Compound, Functional, Remark, Result
natisite-type Li₂TiGeO₅(001), ML-r²SCAN, -, E_vac − E_VBM 5.48 eV
film of Nb₃Ga on Si (110), ML-r2SCAN with HSE06 band edges, this method failed a lab check, Ec − EF at the interface 0.33 eV